ML estimates for materials that may not exist (not simulated directly)

ML-r2SCAN+rVV10 run on lanthanum (111)/molybdenum monoboride (112) (α-MoB type) stack finished: separation between the metal and substrate slabs = 2.19 Å
ML-r2SCAN+rVV10 run on K(110) on MoSi2(101) (molybdenum disilicide structure) finished: separation between the metal and substrate slabs = 2.41 Å